Estimates, from a fitted model

For each compound: ML-estimated bulk modulus [GPa]; ML-estimated rigidity [gigapascals]; ML-estimated volume per atom [Å³]; ML-estimated melting point [kelvins]; ML-estimated Debye temperature [K]
HfAl2.3Zn0.7 is 111, 76, 16.88, 1562, 414
Gd4Zr3Mn3Nb3Co14 is 144, 61, 15.45, 1542, 319
MnSnTeSe2 is 33.0, 16.2, 26.2, 999, 170
Rh0.3Li0.7C12 is 117, 84, 8.96, 1842, 787
In0.4851Tm0.0539Nb3Te4 is 74, 35.0, 24.8, 1655, 211
Tl2MnSe4 is 25.2, 11.1, 27.2, 800, 138
Zr4.95Hf0.05Pt3C0.3 is 164, 44.9, 18.98, 2006, 205
In0.539Ni2.1Mn0.9Te4 (P63/m) is 48.4, 22.8, 23.1, 1108, 196
MgCu2Pb2S5 is 55, 22.4, 21.1, 1081, 224
Al3C6N7 is 30.4, 14.8, 17.09, 612, 345
Lu4InCu2Pd3 is 101, 35.8, 19.37, 1431, 218
Eu2CoGaO6 is 180, 74, 11.32, 1867, 427
LaH3SeCO7 is 47.7, 19.2, 11.65, 833, 317
PrMn4Bi12 is 47.6, 17.2, 27.7, 813, 141
Li2TaCO5 is 74, 48.6, 10.29, 1315, 443
Ba4PdO6 is 88, 39.2, 17.26, 1806, 298